At the ML-r2SCAN with HSE06 band edges level, a nitrogen-for-oxygen substitution in Sc8In2BiSb7Pb14O48 (C2/c, No. 15) (in the growth limit that most favours this defect) (remark: further charges may be stable) shows an E_form (EF at midgap) of 2.9 eV.

According to ML-r2SCAN+rVV10, TiZr2Se6 (P-3m1, No. 164) (at T = 300 K) has a κL (isotopically pure) of 6 W/(m K).

At the ML-r2SCAN level, Sr4Zn5Ga16Ni15 (P4/mmm, No. 123) shows a G of 42 GPa.

According to ML-r2SCAN+rVV10 with HSE06 band edges, hexagonal Ti (0001) deposited on orthorhombic As2O5 (101) (remark: this method failed a lab check) has an n-type barrier height of 0.3 eV.

At the ML-r2SCAN level, Ca13Th13Ge4 (C2/m) shows a formation energy per atom of -0.2 eV/atom.

At the ML-r2SCAN level, Hf2Ti3Ge4 (Pnma, No. 62) shows a formation energy per atom of -0.8 eV/atom.

According to ML-r2SCAN+U, the neutral oxygen vacancy in PbSr6Mn2Te3O18 (P6_3/m, No. 176) (O-rich regime) has a formation energy E_f of 2.8 eV.

According to ML-DD-RSH-CAM, a vanadium-for-zinc substitution in CaZnOS (Cmmm, No. 65) (remark: further charges may be stable) has an acceptor level (−1/0) above Ev of 4.2 eV.

At the ML-r2SCAN level, Ag5Zn (P4/mmm) shows a plasma frequency ωp of 8.5 eV.

At the ML-r2SCAN+rVV10 with HSE06 band edges level, a cubic Na3OCl (110)/orthorhombic Sr2Sn (100) heterostructure, fit 2 shows a valence band offset Ev(Na3OCl) − Ev(Sr2Sn) of -3.5 eV.

According to ML-HSE06, amorphous Si-Ta-Al-O (cation ratio Si:Ta:Al = 41:31:28) (remark: a learned potential made the glass) has a predicted electronic gap counting tail states of 4.9 eV.

According to ML-r2SCAN+rVV10, Ta2SiTe4 (P-1) has a predicted bandgap of 0.0 eV.

According to ML-r2SCAN+rVV10, hexagonal Re (0001) on hexagonal Sc2O2S (0001) (remark: this method failed a lab check) has a work of separation of 1.3 J/m2.

According to ML-r2SCAN with hybrid band edges, the WSe2 monolayer–Si0.4Hf0.6Se2 interface (remark: a learned potential made the glass; this method failed a lab check) has an electron barrier height of 0.7 eV.

According to ML-r2SCAN, amorphous molybdenum-titanium-aluminum (52 at.% Mo, 32 at.% Ti and 16 at.% Al) (remark: a learned potential made the glass; the modulus is about 15% above a fully relaxed glass's) has an elastic modulus of 135 GPa.

At the ML-r2SCAN level, Sc6IrCu2 (Immm, No. 71) shows a predicted bandgap of 0.0 eV.